Estimated by a model fitted to DFT

## Al(001) on RuO2(101) (rutile structure)
estimated r2SCAN+rVV10 results
remark: this method has passed no lab check, and failed one on pairs that react
work of separation: 4.17 J/m²

## hexagonal WC(11-20) grown on tetragonal BiOF(001)
estimated r2SCAN+rVV10 results
remark: this method failed a lab check: work of separation
work of separation: 1.04 J/m²

## Ca(001) on LaGaO3(100) (orthorhombic perovskite structure)
estimated r2SCAN+rVV10 results
remark: this method failed a lab check: a work of adhesion's change between two substrates
work of separation: 2.18 J/m²

## hcp Os(0001) grown on tetragonal V5Si3(101)
estimated r2SCAN+rVV10 results
work of separation: 5.34 J/m²